Learned estimates of DFT results for real and hypothetical materials.

| compound | symmetry | system | theory | remark | result |
|---|---|---|---|---|---|
| Zr₀.₆₂Si₀.₂₂Ag₀.₁₆ amorphous alloy | - | - | ML-r2SCAN | a learned potential made the glass | static dielectric constant 18.5 |
| Zr6Ga3Sb9Ru | P21/m | - | ML-r²SCAN+rVV10 | - | plasma frequency 2.86 eV |
| InGaSb (31.25% In)/AlGaSb (87.5% Al) heterostructure, pseudomorphic on In₀.₇₅Al₀.₂₅As(001) | - | - | ML-HSE06+SOC | this method failed a lab check | electron barrier from the first layer into the second 0.28 eV |
| a-Se₀.₈₆Si₀.₁₄ | - | - | ML-r²SCAN+D3 | a learned potential made the glass | formation energy -0.11 eV/atom |
| In₀.₁₈₇₅Al₀.₇₅Ga₀.₀₆₂₅As/InGaP (68.75% In) heterostructure, pseudomorphic on InP(001) | - | - | ML-HSE06+SOC | this method failed a lab check | hole barrier from the first layer into the second 0.03 eV |
| Bi | R-3m | dilute Mg solute | ML-r²SCAN+rVV10 | - | heat of solution from its element 0.38 eV |
| FMoSb₂ | Cmcm, No. 63 | - | ML-HSE06 | - | predicted band gap 0.00 eV |
| iridium monosilicide (IrSi) | Pnma, No. 62 | (011) facet | ML-r²SCAN+rVV10 | - | surface energy 2.02 J/m2 |
| a-Se₀.₅₆Si₀.₁₇Ge₀.₁₅S₀.₁₂ | - | - | an ML model of a learned potential | - | density 3.34 g/cm³ |
| CrF₆Pd | C2/m, No. 12 | (401̄) facet | ML-r²SCAN+rVV10 | - | ionization energy 8.09 eV |
| O₈Pb₃Ta₂ | C2/c, No. 15 | at 300 K | ML-r2SCAN | - | isotopically pure lattice thermal conductivity 1.51 W/(m K) |
| Fe₂IrMg | Immm, No. 71 | (112) facet | ML-BEEF-vdW, on RPBE's structures | - | adsorption energy of CO by BEEF-vdW -1.91 eV |
| lutetium sulfide (Lu₂S₃) | C2/m, No. 12 | P substitutional on S (P_S), in the growth that favours it most | ML-r²SCAN+rVV10 with HSE06 band edges | further charges may be stable | formation energy with Fermi level in mid gap 1.45 eV |
| Ca4SbSe3 | Immm | - | ML-r²SCAN+rVV10 | - | energy of formation -1.95 eV/atom |
| Pd₂Rb₂S₃ | Fmmm, No. 69 | - | ML-r²SCAN+rVV10 | - | predicted band gap 1.28 eV |
| AsNa₂SbTe₄ | P6₃/m, No. 176 | - | ML-r2SCAN | without LO-TO splitting | top optical phonon 187 cm-1 |
| Ca₂MgP₂ | Cmc2₁, No. 36 | at 300 K | ML-r2SCAN | - | isotopically pure lattice thermal conductivity 3.8 W/(m K) |
| interface between crystalline Hf₃TiC₄ and HfO₂ | - | - | ML-r2SCAN | a learned potential made the glass; this method failed a lab check | effective work function 4.68 eV |
| cesium fluorosulfate (CsSO₃F) | P2₁/c, No. 14 | - | ML-r2SCAN | - | energy of formation -1.98 eV/atom |
| In0.375Ga0.625P/Al0.125Ga0.875As on AlP(001) | - | - | ML-HSE06+SOC | this method failed a lab check | hole barrier from the first layer into the second -0.46 eV |
| La5SbS4 | Immm | La and Sb on each other's sites, charge: 0 | ML-r²SCAN+rVV10 | - | energy to exchange two nearby atoms 5.47 eV |
| Ag(001) on LiYF4(101) (scheelite structure) | - | - | ML-r²SCAN+rVV10 with HSE06 band edges | - | electron barrier 3.92 eV |
| Mg₁₅Nb₃₂O₉₆Sn | C2, No. 5 | (001) facet, from the bulk band edges | ML-r2SCAN | - | ionization energy 5.95 eV |
| a-Al₀.₅₇Sc₀.₃₃La₀.₁Ox | - | - | ML-r2SCAN | a learned potential made the glass | formation energy -3.37 eV/atom |